# Surrogate-model predictions for known or invented materials (not first-principles results)

We ran ML-r2SCAN on Ag5SeBi4 [I4/m, tetragonal] and found that its CIE 1976 lightness is 83.1.